Estimated by a model fitted to DFT

ML-predicted r²SCAN+rVV10 run on CuAu3(111) (Pm-3m) covered by YAg(111) (Pm-3m) finished: work of separation = 3.25 J m⁻²